# Properties predicted by machine learning (not first-principles results)

Calculations on Fm-3m MgS(100) on R-3m NaInSe2(10-14) with ML-r²SCAN+rVV10 with HSE06 band edges yield a valence band step from NaInSe₂ to MgS of -0.35 eV.
With an ML model of a learned potential, we obtain for amorphous Se-S-Si-Ga (25 at.% S, 18 at.% Si and 5 at.% Ga, balance Se) a ρ of 3.06 g cm⁻³.
Calculations on Mg₆Rh₅Pt [Immm] with ML-DFT (r2SCAN) yield an estimated E_gap of 0.00 eV.
Calculations on neutral V_Sc in Sc₅Se₄ [C2/m] (Sc-rich) with ML-DFT (r2SCAN) yield an E_form of 0.63 eV.
With ML-hybrid DFT (HSE06), we obtain for Li on Ca's site in CaZn3O4 [Cm] (remark: further charges may be stable) an E(0/-) - E_VBM of 0.98 eV.
Calculations on the (111̄) facet of MgTi₃Se₆ [C2/m] with ML-RPBE yield an Ead of H using RPBE of 0.69 eV.
With ML-DFT (r2SCAN), we obtain for HoCdAg₄P₁₇ [Pbcn] a hole eff. mass of 0.69 m_e.
Calculations on neutral V_N in C₁₀H₆Cu₂N₄ [C2/c] (N-rich) with ML-DFT (r2SCAN) yield an E_form of 2.33 eV.
With ML-DFT (r2SCAN), we obtain for Sr₂Pd₃CuAl₄ [P4̄m2] a heat of formation of -0.63 eV atom⁻¹.
Calculations on a rhombohedral Ba₃P₂O₈(0001)/tetragonal PdSe(001) junction with ML-r²SCAN+rVV10 (remark: this method failed a lab check) yield a work of interfacial separation of 0.53 J/m2.
Calculations on the InGaAs (In fraction 0.8125)/InAlSb (In fraction 0.125) heterojunction on a (001) InP substrate with ML-HSE06 + spin-orbit coupling (remark: this method failed a lab check) yield a conduction band step from In₀.₈₁₂₅Ga₀.₁₈₇₅As to In₀.₁₂₅Al₀.₈₇₅Sb of 0.98 eV.
Calculations on Sr₈PtGa₂ [C2/m] with ML-r²SCAN+rVV10 yield an incompressibility of 21.5 GPa.
Calculations on neutral V_O in Ba₂NpMoO₆ [C2/m] (O-rich) with ML-r²SCAN+U yield an E_form of 5.52 eV.
Calculations on BaWO4 [I41/a] with ML-r²SCANh (remark: without LO-TO splitting) yield a top zone-centre optical mode of 945 1/cm.
With ML-DFT (r2SCAN), we obtain for Na₂ZrS₃ [C2/m] an ε∞ of 5.52.
With ML-HSE06 + spin-orbit coupling, we obtain for the InAlAs (In fraction 0.875)/InAlAs (In fraction 0.5) heterojunction on a (001) InP substrate (remark: this method failed a lab check) a conduction band step from In₀.₈₇₅Al₀.₁₂₅As to In₀.₅Al₀.₅As of 0.52 eV.
Calculations on Cu₃SnS₈ [R3̄] with ML-DFT (r2SCAN) yield an intraband plasma frequency of 3.07 eV.
Calculations on neutral V_Ca in CaAl₉ZrO₁₅(CoO₃) [P6₃/m] (Ca-rich) with ML-DFT (r2SCAN) yield an E_form of 9.17 eV.
Calculations on VZr on amorphous ZrO2 with 2 O/nm² between them with ML-DFT (r2SCAN) (remark: a learned potential made the glass; this method failed a lab check) yield an effective work function of 3.63 eV.
With ML-DD-RSH-CAM, we obtain for K_Ba in BaMg₂Sb₂ [P3̄m1] (remark: further charges may be stable) an E(0/-) - E_VBM of 0.00 eV.
Calculations on P on Si's site in HgGa2SiAs4 [I-42m] (in the growth that favours it most) with ML-r²SCAN with HSE06 band edges (remark: further charges may be stable) yield a formation energy with the Fermi level at midgap of 0.82 eV.
Calculations on PtGa₂ [Fm3̄m] with ML-DFT (r2SCAN) yield a heat of formation of -0.61 eV atom⁻¹.
With ML-DFT (r2SCAN), we obtain for LaAg₄Al₂ [I4/mmm] an estimated E_gap of 0.00 eV.
With ML-r²SCAN+rVV10, we obtain for an orthorhombic ZrSi₂(010)/cubic RbCaF₃(110) junction, coincidence cell 2 (remark: this method failed a lab check) a work of interfacial separation of 1.03 J/m2.
With ML-r²SCAN+rVV10, we obtain for a Cd(0001)/rutile-type GeO₂(100) stack (remark: this method failed a lab check) a work of separation (WoS) of 0.50 J/m2.
Calculations on the (010) facet of Cs₂WS₃ [Pnma] with ML-DFT (r2SCAN) yield a VBM depth below vacuum of 2.68 eV.
Calculations on Sc₂ZrGa [P4/mmm] with ML-DFT (r2SCAN) yield an intraband plasma frequency of 3.33 eV.
Calculations on MgP₂ [I4₁22] with ML-DFT (r2SCAN) yield an estimated E_gap of 1.47 eV.
With ML-DFT (r2SCAN), we obtain for Ca16Ti14Al7ZnGa2 [Immm] an estimated E_gap of 0.00 eV.
Calculations on CuAg₂I₉ [Pm] with ML-r²SCAN+rVV10 yield a heat of formation of -0.10 eV atom⁻¹.
With ML-DFT (r2SCAN), we obtain for Sr₃Pb₃SeS₂I₃F₃ [P1̄] an incompressibility of 26.5 GPa.
With ML-DFT (r2SCAN), we obtain for Mn₂PtAl₂B₂ [Cmmm] a heat of formation of -0.53 eV atom⁻¹.